# Neural-network predictions (not first-principles results)

Within ML-r²SCAN, triclinic ScSb₃(PO₄)₆ in P1̄, triclinic (at 300 K) is found to have a heat capacity at constant volume (C_v) of 2.02 MJ/(m³ K).

monoclinic Ba₅Si₈O₂₁ in Cc, monoclinic (at 300 K) was studied in ML-r²SCAN+rVV10, where its heat capacity at constant volume (C_v) equals 1.82 MJ/(m³ K).